# Properties predicted by machine learning for real and hypothetical materials

Compound; Symmetry; System; Functional; Remark; Result
Cs2K2ZnIn2As4; Pccm; Ca on K's site; an ML model of the study of a defect (r2SCAN, against HSE06's band edges); further charges may be stable; defect formation enthalpy at mid-gap EF under the growth conditions most favourable to the defect 0.38 eV
a-Ta0.8Y0.2O2.3–AlGaAs2 interface; -; -; ML-r2SCAN with hybrid band edges; "a learned potential made the glass; this method failed a lab check"; conduction band offset ΔEc (positive if lower in the semiconductor) 0.56 eV
LaRhAl11; C2/m; Al and La on each other's sites, charge: 0; ML-r²SCAN; -; energy cost of swapping two nearby atoms 2.25 eV
interface of β-Al0.5In0.25Ga1.25O3 with β-(Al0.625Ga0.375)2O3 (substrate: β-Al0.75Ga1.25O3(−201)); -; -; an ML model of a dielectric-dependent hybrid + SOC; this method failed a lab check; valence band offset ΔEv (positive if lower in the second layer) 0.52 eV
La(001)/Ti2N(101) interface; -; -; ML-r2SCAN+rVV10; this method failed a lab check; interfacial work of separation 2.49 J/m²
interface of AlAsP (P content 43.75%) with MgSSe (Se content 18.75%) (substrate: GaAs(001)); -; -; ML-HSE06 + SOC; this method failed a lab check; valence band offset ΔEv (positive if lower in the second layer) 1.82 eV
interface of NaTa0.75Sb0.25O3 with Ba0.5Pb0.5Sn0.5Ti0.5O3 (substrate: PbSnO3(001)); -; -; an ML model of a dielectric-dependent hybrid + SOC; this method failed a lab check; conduction band offset ΔEc (positive if lower in the first layer) 0.38 eV
RuAl(110)/CaWO4(112) interface; -; -; ML-r2SCAN+rVV10 with HSE06 band edges; -; ΦBn 1.36 eV
C10H14O3; R-3m; -; ML-r2SCAN+rVV10; without LO-TO splitting; maximum zone-center phonon frequency (no LO-TO splitting) 3199 cm⁻¹
CaIrSi; P4/nmm; -; ML-r²SCAN; -; ωp 3.75 eV
NaNdNiTeO6; P21; -; ML-HSE06; -; ion-clamped dielectric constant 3.80
interface of InGaSb (In content 18.75%) with In0.875Ga0.125As0.8125Sb0.1875 (substrate: InAs(001)); -; -; ML-HSE06 + SOC; this method failed a lab check; conduction band offset ΔEc (positive if lower in the first layer) -0.78 eV